Values estimated by a neural network for possibly hypothetical materials.

Within ML-r2SCANh, Ca₈In₁₆O₃₁S (R3m) is found to have a formation energy per atom of -2.21 eV atom⁻¹.
Ti₂Pt₂Rh₂ZnAl (P4̄m2) was studied in ML-r2SCAN meta-GGA, where its predicted bandgap energy equals 0.00 eV.
LaMg₄P₂ (P4₂/mnm) was studied in ML-r2SCAN meta-GGA, where its G-modulus equals 35.5 GPa.
Within ML-r2SCAN+rVV10, a BaCa₂I₆(101̄1) slab (P3̄1m) is found to have an ionization potential (IP) of 6.63 eV.